At the ML model of a dielectric-dependent hybrid + SOC level, β-Al1.25Ga0.75O3/β-Al1.5Ga0.5O3 on β-AlGaO3(−201) (remark: this method failed a lab check) shows a CBO (β-Al1.5Ga0.5O3 − β-Al1.25Ga0.75O3) of 0.2 eV.